Surrogate-model predictions

compound, functional, remark, ideal work of separation [J m-2]
bismuth(0001) covered by LaMg3(100), ML-predicted r²SCAN+rVV10, -, 1.4
aluminum nitride (10-10) covered by LiC(101), ML-predicted r²SCAN+rVV10, -, 1.6
magnesium boron nitride (10-12) covered by nickel(110), ML-predicted r²SCAN+rVV10, this method failed a lab check: work of separation, 1.8
thorium mononitride (100) covered by hafnium disilicide (021), ML-predicted r²SCAN+rVV10, -, 2
BeO2H2(011) covered by zinc telluride (100), ML-predicted r²SCAN+rVV10, -, 0.6
TiGa3(001) covered by antimony(01-15), ML-predicted r²SCAN+rVV10, -, 1.5
lead(001) on a molybdenum disilicide (001) substrate, ML-predicted r²SCAN+rVV10, "this method has passed no lab check, and failed one on pairs that react", 1.4
silver gallium telluride (110) covered by trititanium aluminide (10-10), ML-predicted r²SCAN+rVV10, this method failed a lab check: work of separation, 2.2
Im-3m Li(110) on I4/mmm Ca4As2O(101), ML-predicted r²SCAN+rVV10, this method failed a lab check: work of separation, 0.9
I-42m Cu2CdSiTe4(001) on Fm-3m NaCl(100), ML-predicted r²SCAN+rVV10, -, 0.2
hafnium oxide (010) [Pbca] covered by ZrW2(110), ML-predicted r²SCAN+rVV10, this method failed a lab check: work of separation, 2.6
zirconium silicate (110) covered by lutetium phosphate (110), ML-predicted r²SCAN+rVV10, -, 1.4
chromium monoboride (111) covered by dimolybdenum carbide (111), ML-predicted r²SCAN+rVV10, -, 4.1
lanthanum oxyselenide (0001) covered by barium telluride (100), ML-predicted r²SCAN+rVV10, -, 0.5
calcium(001) on a lanthanum aluminate (10−14) substrate, ML-predicted r²SCAN+rVV10, this method failed a lab check: a work of adhesion's change between two substrates, 1.2
Ag2BaSnS4(100) covered by germanium(111), ML-predicted r²SCAN+rVV10, -, 1.2